Estimated by a model fitted to DFT

1. Fm-3m LaMg3(111) on Pnma Fe3C(010): ML-predicted r²SCAN+rVV10 interface separation energy 2.4 J m-2
2. P213 RhSi(110) on Pa-3 MgSe2(110): ML-predicted r²SCAN+rVV10 (remark: this method failed a lab check: work of separation) interface separation energy 1.4 J m-2
3. cubic HfMo2(110) deposited on trigonal MgO2H2(0001): ML-predicted r²SCAN+rVV10 (remark: this method failed a lab check: work of separation) interface separation energy 1 J m-2
4. tetragonal FePt(001) deposited on hexagonal Ta4AlC3(0001): ML-predicted r²SCAN+rVV10 interface separation energy 5.8 J m-2
5. tetragonal CoPt(001) deposited on tetragonal ZrH2(101): ML-predicted r²SCAN+rVV10 interface separation energy 3.5 J m-2
6. hexagonal MoP(0001) deposited on cubic ZnTe(111)A: ML-predicted r²SCAN+rVV10 (remark: this method failed a lab check: work of separation) interface separation energy 2.3 J m-2
7. hexagonal MgB2(10-11) deposited on cubic AlAs(110): ML-predicted r²SCAN+rVV10 (remark: this method failed a lab check: work of separation) interface separation energy 1.3 J m-2
8. hexagonal NbAu2(10-10) deposited on tetragonal Cu2CdGeTe4(110): ML-predicted r²SCAN+rVV10 (remark: this method failed a lab check: work of separation) interface separation energy 2.6 J m-2
9. rhombohedral Ni3Se2(10-11) deposited on rhombohedral KNdS2(10-14): ML-predicted r²SCAN+rVV10 (remark: this method failed a lab check: work of separation) interface separation energy 0.8 J m-2
10. cubic Co2MnSi(110) deposited on hexagonal Zr(0001): ML-predicted r²SCAN+rVV10 interface separation energy 4.3 J m-2
11. tetragonal CaO2(001) deposited on rhombohedral SmSI(0001): ML-predicted r²SCAN+rVV10 interface separation energy 0.3 J m-2
12. tetragonal Sn(101) deposited on cubic Mo(110): ML-predicted r²SCAN+rVV10 interface separation energy 3 J m-2
13. Mg(0001) coating on OsO2(101): ML-predicted r²SCAN+rVV10 (remark: this method has passed no lab check, and failed one on pairs that react) work of interfacial separation per unit area 2.8 J m-2
14. tetragonal Co2B(110) deposited on tetragonal CuAu(110): ML-predicted r²SCAN+rVV10 interface separation energy 3.5 J m-2
15. rhombohedral HgIn(01-12) deposited on orthorhombic V6Si5(010): ML-predicted r²SCAN+rVV10 interface separation energy 2 J m-2
16. CuPd(110) coating on Ti-terminated Ti2SnC(0001): ML-predicted r²SCAN+rVV10 (remark: this method has passed no lab check, and failed one on pairs that react) work of interfacial separation per unit area 4.6 J m-2
17. tetragonal MnIr(112) deposited on cubic SrO(100): ML-predicted r²SCAN+rVV10 (remark: this method failed a lab check: work of separation) interface separation energy 1.3 J m-2